| compound | symmetry | system | method | remark | result |
|---|---|---|---|---|---|
| orthorhombic Zr₂WO₄(PO₄)₂ | - | O-site F (F_{O}) | ML-hybrid DFT (HSE06) | further charges may be stable | (+1/0) CTL above the VBM 3.98 eV |
| orthorhombic CdZn₂Te₃(1 0 0) surface | No. 44 | - | ML-DFT (r2SCAN) | - | surface energy γ 0.29 J/m² |
| VNi₂ contact to Si(100), with Y segregated at the interface | - | - | ML-r2SCAN with HSE06 band edges | this method failed a lab check | Schottky barrier to the conduction band 0.40 eV |
| monoclinic BaAu₄Sn₄ | No. 12 | - | ML-DFT (r2SCAN) | - | bulk modulus B 66 GPa |
| orthorhombic Ti₂Ni₃(0 1 0) surface | No. 43 | - | ML-DFT (r2SCAN) | - | work function Φ 4.22 eV |
| amorphous Si48Al48Ti4 oxide | - | - | ML-DFT (r2SCAN) | a learned potential made the glass | formation energy -3.00 eV/atom |
| Al₀.₇Si₀.₃O₀.₈₇₇N₀.₅₁₅ glass | - | - | an ML model of a learned potential | - | mass density 2.91 g/cm³ |
| monoclinic K₂RuIClF₄ | No. 14 | - | ML-r2SCAN+rVV10 | - | predicted band gap 0.69 eV |